Properties predicted by machine learning for materials that may not exist (not calculations):

At the ML-RPBE level, the Cs4Ga4Pt4Ge3SiAs4(0 0 1) surface (No. 99) shows a RPBE-calculated oxygen adsorption energy ΔE_O* of 0.50 eV.